Machine-learning estimates for materials that may not exist (not calculations):

| Crystal | Space group | Functional | Result |
|---|---|---|---|
| ZrZnTe₂ | Amm2, No. 38 | ML-r²SCAN | density of states at the Fermi level 0.140 per eV per atom |
| Lu(10-10) deposited on Mg₃Sb₂(10-11) | - | ML-r2SCAN+rVV10 | interfacial dipole energy 0.54 eV |
| FrHS2O6F2 | C2/c | ML-r²SCAN | zero-point energy (ZPE) 103 meV atom⁻¹ |
| RhSn₄Ag₃Zn₄ | P-4m2, No. 115 | ML-r²SCAN | visible light transmission (VLT) through a 10 nm film 24.0 % |
| HfTi2Zn | I4/mmm | ML-r²SCAN | ħω of the lowest plasmon 16.2 eV |
| Ba2TeS | R-3m | ML-r2SCAN+rVV10 | highest zone-centre LO frequency 222 cm⁻¹ |
| Au2As3 | P42/mcm | ML-r²SCAN | speed of sound (transverse waves) 1.41 km s⁻¹ |
| La₂BaCI₃N₃ | C2/m, No. 12 | ML-r2SCAN+rVV10 shifted to the HSE06 gap | direct absorption coefficient at 589 nm 0.0 per μm |